Estimated by a model fitted to DFT

monoclinic HfO2, Si–Fe complex (Si(O)–Fe(Hf))
functional: ML-predicted hybrid DFT (HSE06)
Eb for Fe(Hf)′ + Si(O)•••••• → (Fe(Hf)–Si(O))••••• (> 0 is attractive): 2.43 eV